Surrogate-model predictions for real and hypothetical materials.

C1 Cd1 La3 (space group P6_3/mmc, No. 194) was studied in ML-r2SCAN+rVV10, where its R at λ = 550 nm equals 52.8 %.

Within ML-r²SCAN, Al4 Au11 Ca3 Cd1 Pd7 (space group Pmm2, No. 25) is found to have a R at λ = 550 nm of 58.8 %.

Within ML-r²SCAN, Co15 Pt2 Sn2 Zn25 (space group P-3m1, No. 164) is found to have a R at λ = 550 nm of 55.0 %.

Gd2ReC2 (space group Pnma) was studied in ML-r²SCAN, where its R at λ = 550 nm equals 41.2 %.

Within ML-r²SCAN, Ba2Zn3Al4Si (space group P-4m2) is found to have a R at λ = 550 nm of 55.9 %.

La8 Ni2 Rh1 Ru1 (space group P2/m, No. 10) was studied in ML-r²SCAN, where its R at λ = 550 nm equals 51.4 %.

Co1 Mo1 N2 (space group R3m, No. 160) was studied in ML-r²SCAN, where its R at λ = 550 nm equals 45.1 %.

Within ML-r²SCAN, As1 Sb1 Sc1 Ti1 (space group P6_3mc, No. 186) is found to have a R at λ = 550 nm of 44.9 %.

Within ML-r²SCAN, Bi2 Ca6 N1 O1 (space group Fm-3m, No. 225) is found to have a R at λ = 550 nm of 21.4 %.

Within ML-r²SCAN, C2 Sc1 Zr2 (space group C2/c, No. 15) is found to have a R at λ = 550 nm of 36.9 %.

Within ML-r²SCAN, La3NiCu3 (space group Imm2) is found to have a R at λ = 550 nm of 56.4 %.

Pd2AuAl (space group C2/m) was studied in ML-r²SCAN, where its R at λ = 550 nm equals 58.9 %.